Machine-learning estimates, not calculations

surrogate HSE06 gives a beryllium–tin defect pair (Be<sub>Si</sub>–Sn<sub>Si</sub>) in β-trisilicon tetranitride [#176] a pairing energy (positive if bound) for Be<sub>Si</sub><sup>2-</sup> + Sn<sub>Si</sub><sup>0</sup> -> (Be<sub>Si</sub>-Sn<sub>Si</sub>)<sup>2-</sup> of 0.13 eV.

ML-estimated HSE06 gives an arsenic–scandium defect pair (As<sub>Zr</sub>–Sc<sub>Hf</sub>) in ordered Hf<sub>0.5</sub>Zr<sub>0.5</sub>O<sub>2</sub> [#7] (an ordered alloy) (remark: shallow levels aren't counted) a (4-/2-) CTL below the CBM of 0.7 eV.

ML-estimated HSE06 gives a vacancy–lithium defect pair (V<sub>O</sub>–Li<sub>i</sub>) in wurtzite zinc monoxide (remark: shallow levels aren't counted) a (1+/3+) CTL above the VBM of 1.14 eV.

ML-estimated r²SCAN gives vacancy-mediated carbon diffusion on the oxygen sublattice in α-quartz germanium(IV) oxide (neutral charge state) a migration barrier of 3.04 eV.

ML-HSE06 gives Ta on Ga's site next to a vacancy of Ga in wurtzite GaN [P63mc] a pairing energy (positive if bound) for Ta<sub>Ga</sub><sup>2+</sup> + V<sub>Ga</sub><sup>3-</sup> -> (Ta<sub>Ga</sub>-V<sub>Ga</sub>)<sup>1-</sup> of 3.41 eV.

surrogate HSE06 predicts that Pt migration by the interstitial mechanism in BAs [F-43m] (zinc-blende, charge 0) has a migration barrier of 1.29 eV.

estimated HSE06 predicts that Hf on Al's site next to Sn on Al's site in alpha-Al2O3 [R-3c] has a pairing energy (positive if bound) for Hf<sub>Al</sub><sup>0</sup> + Sn<sub>Al</sub><sup>1-</sup> -> (Hf<sub>Al</sub>-Sn<sub>Al</sub>)<sup>1-</sup> of 1.24 eV.

estimated HSE06 gives a beryllium–gallium defect pair (Be<sub>C</sub>–Ga<sub>C</sub>) in 4H-carborundum [#186] a pairing energy (positive if bound) for E<sub>F</sub> = E<sub>v</sub> + E<sub>g</sub>/2 of 0.62 eV.